Estimates from a network trained on simulations for known or invented materials (not calculations)

IrPd$_{5}$Rh$_{2}$ (I4/mmm, tetragonal) was studied in ML-r2SCAN, where its solar absorptivity of the opaque material equals 20.5 %.
Within ML-r2SCAN, Ge$_{4}$Ni$_{5}$Sr$_{2}$ (P4/mmm, tetragonal) is found to have a solar absorptivity of the opaque material of 43.0 %.
Within ML-r2SCAN, MnN$_{2}$Nb (P6$_{3}$/mmc, hexagonal) is found to have a solar absorptivity of the opaque material of 55.9 %.
Sn4SeS5 (C2/m) was studied in ML-r2SCAN+rVV10, where its solar absorptivity of the opaque material equals 61.8 %.
Within ML-r2SCAN, CuScSi (P6$_{3}$mc, hexagonal) is found to have a solar absorptivity of the opaque material of 47.7 %.
Al$_{8}$Ge$_{2}$Mn$_{3}$Np$_{2}$Pt (Fmm2, orthorhombic) was studied in ML-r2SCAN, where its solar absorptivity of the opaque material equals 44.7 %.
AgIr$_{2}$Sn$_{2}$Sr$_{2}$Y$_{2}$ (Amm2, orthorhombic) was studied in ML-r2SCAN, where its solar absorptivity of the opaque material equals 47.4 %.
Within ML-r2SCAN, CaCu$_{10}$La (Pmmm, orthorhombic) is found to have a solar absorptivity of the opaque material of 30.5 %.
CaSr$_{3}$Zn$_{3}$ (Cmmm, orthorhombic) was studied in ML-r2SCAN, where its solar absorptivity of the opaque material equals 31.2 %.
B$_{8}$Ga$_{3}$Ir$_{12}$Mg (R3m, rhombohedral) was studied in ML-r2SCAN, where its solar absorptivity of the opaque material equals 49.7 %.
Within ML-r2SCAN, Sc2NiPt (Fm-3m) is found to have a solar absorptivity of the opaque material of 39.3 %.
Hf$_{4}$N$_{5}$ (I4/m, tetragonal) was studied in ML-r2SCAN, where its solar absorptivity of the opaque material equals 62.6 %.
Within ML-r2SCAN, Ti2Ta3Tc3 (Pm) is found to have a solar absorptivity of the opaque material of 40.0 %.
Al$_{2}$Ga$_{2}$Mg$_{3}$ (C2/m, monoclinic) was studied in ML-r2SCAN, where its solar absorptivity of the opaque material equals 19.4 %.
Within ML-r2SCAN+rVV10, Te$_{3}$V (P2$_{1}$/m, monoclinic) is found to have a solar absorptivity of the opaque material of 51.8 %.
Within ML-r2SCAN, La2PtZn3Ga4 (P-4m2) is found to have a solar absorptivity of the opaque material of 38.1 %.
Bi2S (P4/nmm) was studied in ML-r2SCAN+rVV10, where its solar absorptivity of the opaque material equals 42.6 %.
Within ML-r2SCAN, PaRu$_{2}$Sn (P4/mmm, tetragonal) is found to have a solar absorptivity of the opaque material of 48.9 %.
Cu$_{4}$Ge$_{3}$Sr$_{2}$Zn (P$\bar{4}$m2, tetragonal) was studied in ML-r2SCAN, where its solar absorptivity of the opaque material equals 36.9 %.
Within ML-r2SCAN+rVV10, NiISn4 (P21/c) is found to have a solar absorptivity of the opaque material of 37.7 %.
Within ML-r2SCAN, Ag$_{4}$InSn (C2/m, monoclinic) is found to have a solar absorptivity of the opaque material of 23.4 %.
Within ML-r2SCAN, AuCu$_{2}$La$_{3}$ (C2/m, monoclinic) is found to have a solar absorptivity of the opaque material of 36.7 %.
Fe$_{10}$Nb$_{3}$Sb$_{5}$Zr$_{2}$ (P6$_{3}$/mmc, hexagonal) was studied in ML-r2SCAN, where its solar absorptivity of the opaque material equals 43.2 %.
Within ML-r2SCAN, As$_{8}$Si$_{24}$Tl (P$\bar{3}$m1, trigonal) is found to have a solar absorptivity of the opaque material of 65.8 %.
Au$_{9}$Fe$_{2}$In$_{4}$Mg$_{3}$Pd$_{18}$ (Pmc2$_{1}$, orthorhombic) was studied in ML-r2SCAN, where its solar absorptivity of the opaque material equals 34.3 %.
CuGaPd$_{2}$Sc$_{4}$ (R$\bar{3}$m, rhombohedral) was studied in ML-r2SCAN, where its solar absorptivity of the opaque material equals 42.5 %.
Ce$_{3}$InLa$_{6}$SnSr (Cmm2, orthorhombic) was studied in ML-r2SCAN, where its solar absorptivity of the opaque material equals 35.6 %.
Within ML-r2SCAN, Nb$_{3}$Ni$_{2}$Zn (P4/mmm, tetragonal) is found to have a solar absorptivity of the opaque material of 35.5 %.
Within ML-r2SCAN, AuGe$_{8}$Mg$_{2}$Pt$_{4}$ (Imm2, orthorhombic) is found to have a solar absorptivity of the opaque material of 41.3 %.
Pt$_{2}$SnTi (P4/mmm, tetragonal) was studied in ML-r2SCAN, where its solar absorptivity of the opaque material equals 41.9 %.
Within ML-r2SCAN+rVV10, AsAuOTe (R$\bar{3}$m, rhombohedral) is found to have a solar absorptivity of the opaque material of 55.1 %.